{"formula": "cubic RbBr(100)/hexagonal MoTe2(0001) interface", "xc": "ML-r2SCAN+rVV10 with HSE06 band edges", "barrier height for holes going from RbBr to MoTe2 [eV]": -1.58}
{"formula": "BaMoO3(2 1 0) surface", "sg": "Pm-3m", "xc": "ML-DFT (r2SCAN)", "E_vac − EF [eV]": 2.42}
{"formula": "Cu2CdSiSeS3", "sg": "Cm", "case": "O(Cu)", "xc": "ML-DD-RSH-CAM", "remark": "further charges may be stable", "transition level ε(1+/0) measured from the VBM [eV]": 1.13}
{"formula": "Mn2Ru5AlSi2", "sg": "P4/mbm", "case": "(110) surface", "xc": "ML-DFT (r2SCAN)", "ΔE_ads(H2O) at the r²SCAN level [eV]": -0.62}
{"formula": "CsNa2As(1 1 0) surface", "sg": "Pmmn", "xc": "ML-DFT (r2SCAN)", "ionization potential (IP) [eV]": 2.05}
{"formula": "SiO2", "sg": "P3_221", "case": "Sb(Si)", "xc": "ML-r2SCAN with HSE06 band edges", "remark": "further charges may be stable", "transition level ε(1+/0) measured from the VBM [eV]": 4.12}
{"formula": "Hf8OB2(1 1 -1) surface", "sg": "C2/m", "xc": "ML-r2SCAN+rVV10", "E_vac − EF [eV]": 3.61}
{"formula": "Al0.0625Ga0.9375As0.5Sb0.5/Al0.625Ga0.375As0.25Sb0.75 on InP(001)", "xc": "ML-HSE06+SOC", "remark": "this method failed a lab check", "barrier height for holes going from Al0.0625Ga0.9375As0.5Sb0.5 to Al0.625Ga0.375As0.25Sb0.75 [eV]": -0.02}